Properties predicted by machine learning for known or invented materials.

Calculations on Ba2AlV2F11 (barium aluminum vanadium fluoride) (P63/mmc) with ML-HSE yield a high-frequency relative permittivity of 2.31.

Calculations on AgCr2Se4 (Fd-3m) with ML-r²SCAN+rVV10 yield an enthalpy of formation of -0.64 eV per atom.